Machine-learning estimates, not calculations

formula; case; functional; remark; result
3C-SiC; tin–vacancy pair moving on the silicon sublattice, net charge +4; ML-estimated r²SCAN; -; migration barrier 6.33 eV
monoclinic HfO2; nearest-neighbor F_O–Be_Hf pair; estimated HSE06; -; pair binding energy for n-type limit, EF = Ec (positive = bound) 0.97 eV
baddeleyite (ZrO2); nearest-neighbor Ti_Zr–S_O pair; estimated HSE06; shallow levels aren't counted; charge-state transition level (-2/-1) referenced to the VBM 5.08 eV
GaN; nearest-neighbor K_Ga–Ca_Ga pair; surrogate HSE06; -; pair binding energy for neutral pair from neutral constituents (positive = bound) 0.93 eV